Surrogate-model predictions

tungstenite (tungsten disulfide) [P63/mmc], substitutional Sn on the W site complexed with a S-site vacancy by ML-estimated HSE06 (remark: shallow levels aren't counted) → (-/2-) charge transition level above the VBM 0.7 eV